{"formula": "hafnium chromium oxide (HfCr2O8)", "sg": "R3m", "case": "temp. 300 K", "xc": "ML-r²SCAN", "90% thermal conductivity accumulation frequency [cm⁻¹]": 262}
{"formula": "terbium gallium sulfide (Tb3GaS6)", "sg": "Cmc2_1", "case": "temp. 300 K", "xc": "ML-r²SCAN", "90% thermal conductivity accumulation frequency [cm⁻¹]": 90}
{"formula": "Ba2Ca4NiSe2O13", "sg": "R-3", "case": "at 300 K", "xc": "ML-r²SCAN", "90% thermal conductivity accumulation frequency [cm⁻¹]": 193}
{"formula": "Ba5Ag2Sn3Se9", "sg": "Cm", "case": "at 300 K", "xc": "ML-r2SCAN+rVV10", "90% thermal conductivity accumulation frequency [cm⁻¹]": 82}
{"formula": "samarium cobalt manganese oxide (Sm2CoMnO6)", "sg": "R-3", "case": "temp. 300 K", "xc": "ML-r2SCAN+U", "90% thermal conductivity accumulation frequency [cm⁻¹]": 363}
{"formula": "barium hafnium oxide (Ba2Hf3O8)", "sg": "C2/m", "case": "temp. 300 K", "xc": "ML-r²SCAN", "90% thermal conductivity accumulation frequency [cm⁻¹]": 131}
{"formula": "Cs6Ti7Te2W7O38", "sg": "P1", "case": "at 300 K", "xc": "ML-r²SCAN", "90% thermal conductivity accumulation frequency [cm⁻¹]": 259}
{"formula": "SrY2O4", "sg": "Fd-3m", "case": "at 300 K", "xc": "ML-r²SCAN", "90% thermal conductivity accumulation frequency [cm⁻¹]": 150}
{"formula": "Cd4Se3Te", "sg": "Pmn2_1", "case": "temp. 300 K", "xc": "ML-r2SCAN+rVV10", "90% thermal conductivity accumulation frequency [cm⁻¹]": 62.8}
{"formula": "magnesium manganese scandium oxide (MgMnSc2O6)", "sg": "R-3", "case": "temp. 300 K", "xc": "ML-r2SCAN+U", "90% thermal conductivity accumulation frequency [cm⁻¹]": 275}
{"formula": "silver scandium titanium sulfide (Ag2Sc2TiS6)", "sg": "P-31m", "case": "temp. 300 K", "xc": "ML-r²SCAN", "90% thermal conductivity accumulation frequency [cm⁻¹]": 299}
{"formula": "strontium beryllium nitride (Sr2BeN2)", "sg": "P2_1/c", "case": "temp. 300 K", "xc": "ML-r²SCAN", "90% thermal conductivity accumulation frequency [cm⁻¹]": 137}
{"formula": "InYTeO6", "sg": "P-31c", "case": "temp. 300 K", "xc": "ML-r²SCAN", "90% thermal conductivity accumulation frequency [cm⁻¹]": 157}
{"formula": "sodium cadmium aluminum arsenide (NaCdAlAs2)", "sg": "Cmc2_1", "case": "temp. 300 K", "xc": "ML-r2SCAN+rVV10", "90% thermal conductivity accumulation frequency [cm⁻¹]": 142}
{"formula": "In2SiF6", "sg": "C2/m", "case": "temp. 300 K", "xc": "ML-r²SCAN", "90% thermal conductivity accumulation frequency [cm⁻¹]": 291}
{"formula": "Mg2Al2Te2Se3", "sg": "P-3m1", "case": "at 300 K", "xc": "ML-r2SCAN+rVV10", "90% thermal conductivity accumulation frequency [cm⁻¹]": 101}
{"formula": "Y2Te2S", "sg": "Cmcm", "case": "at 300 K", "xc": "ML-r²SCAN", "90% thermal conductivity accumulation frequency [cm⁻¹]": 153}
{"formula": "magnesium silicon nitride", "sg": "Pbca", "case": "temp. 300 K", "xc": "ML-r²SCAN", "90% thermal conductivity accumulation frequency [cm⁻¹]": 239}
{"formula": "CrVTa2O8F2", "sg": "P-1", "case": "temp. 300 K", "xc": "ML-r2SCAN+U", "90% thermal conductivity accumulation frequency [cm⁻¹]": 259}
{"formula": "Sn5O10As2", "sg": "P-1", "case": "temp. 300 K", "xc": "ML-r²SCAN", "90% thermal conductivity accumulation frequency [cm⁻¹]": 169}
{"formula": "aluminum hafnium oxide (Al2HfO5)", "sg": "Cmcm", "case": "temp. 300 K", "xc": "ML-r²SCAN", "90% thermal conductivity accumulation frequency [cm⁻¹]": 292}
{"formula": "Ga2VSmSeO9", "sg": "P-43m", "case": "temp. 300 K", "xc": "ML-r2SCAN+U", "90% thermal conductivity accumulation frequency [cm⁻¹]": 210}
{"formula": "lanthanum magnesium platinum oxide (La2MgPtO6)", "sg": "R-3", "case": "temp. 300 K", "xc": "ML-r²SCAN", "90% thermal conductivity accumulation frequency [cm⁻¹]": 373}
{"formula": "barium calcium yttrium fluoride (BaCaY4F16)", "sg": "P-1", "case": "temp. 300 K", "xc": "ML-r²SCAN", "90% thermal conductivity accumulation frequency [cm⁻¹]": 169}